Predictions of a model fitted to DFT for materials that may not exist:

ZrRh3 contact to ZnO(10-10)
functional: ML-r²SCAN with HSE06 band edges
remark: this method failed a lab check
p-type Schottky barrier: 2.68 eV

W5Si3 contact to Ge(001)
functional: ML-r²SCAN with HSE06 band edges
remark: this method failed a lab check
p-type Schottky barrier: 0.03 eV